Estimates from a network trained on simulations for known or invented materials (not calculations).

With ML-r²SCAN, we obtain for ordered In0.4Ga0.4Al0.2 (space group P4/mbm, tetragonal) a plasma frequency of 8.4 eV.

Calculations on Zr3Pa3AlGaTe6 (space group P4mm) with ML-r²SCAN yield a plasma frequency of 2.6 eV.

Calculations on FeGe3V4 (space group I4/mcm, tetragonal) with ML-r²SCAN yield a plasma frequency of 1.7 eV.

With ML-r²SCAN, we obtain for Fe3Li7 (space group C2/m) a plasma frequency of 3.5 eV.

Calculations on AuLa5Sn3 (space group C2/m, monoclinic) with ML-r2SCAN+rVV10 yield a plasma frequency of 1.5 eV.

Calculations on Mn3Ti2Y (space group P4/mmm, tetragonal) with ML-r²SCAN yield a plasma frequency of 4.0 eV.

With ML-r²SCAN, we obtain for Ca6GaCu6PIr5 (space group P21/m) a plasma frequency of 2.7 eV.

With ML-r²SCAN, we obtain for Al3AsCa3Si2 (space group P21, monoclinic) a plasma frequency of 2.5 eV.

Calculations on ScGe7Te2 (space group I4/mmm) with ML-r²SCAN yield a plasma frequency of 4.4 eV.

Calculations on Ni3Pt4Al2 (space group C2/m) with ML-r²SCAN yield a plasma frequency of 4.2 eV.

Calculations on CoCrCu (space group P4/nmm, tetragonal) with ML-r²SCAN yield a plasma frequency of 3.3 eV.

Calculations on La3Pd8Sn (space group Amm2, orthorhombic) with ML-r²SCAN yield a plasma frequency of 2.7 eV.

With ML-r²SCAN, we obtain for KNiS3U (space group Cmcm, orthorhombic) a plasma frequency of 1.2 eV.

Calculations on Bi4Fe2Hf9Ru3 (space group P-62m, hexagonal) with ML-r²SCAN yield a plasma frequency of 2.2 eV.

Calculations on Al3C3Sc4Y2 (space group C2/c, monoclinic) with ML-r²SCAN yield a plasma frequency of 2.2 eV.

With ML-r²SCAN, we obtain for Ca3Ni2Zn9 (space group Immm, orthorhombic) a plasma frequency of 4.4 eV.

Calculations on MgSbSc (space group F-43m, cubic) with ML-r²SCAN yield a Drude plasma frequency calculated with r2SCAN of 2.8 eV.

With ML-r²SCAN, we obtain for Al5FeCu3Ru6W3 (space group Cm) a plasma frequency of 2.3 eV.

With ML-r²SCAN, we obtain for Ni3Sb2Ti4 (space group C2/m, monoclinic) a plasma frequency of 1.8 eV.

With ML-r²SCAN, we obtain for IrMg4Pd3 (space group P4/mmm, tetragonal) a plasma frequency of 5.3 eV.

Calculations on As2CdGe (space group P-4m2, tetragonal) with ML-r2SCAN+rVV10 yield a plasma frequency of 0.8 eV.

Calculations on Al2CaGe2Tb (space group P-3m1, trigonal) with ML-r²SCAN yield a plasma frequency of 4.1 eV.

With ML-r²SCAN, we obtain for Al2InFe12Cu15 (space group P-4m2) a plasma frequency of 5.3 eV.

Calculations on AgAuPd6 (space group C2/m, monoclinic) with ML-r²SCAN yield a plasma frequency of 4.6 eV.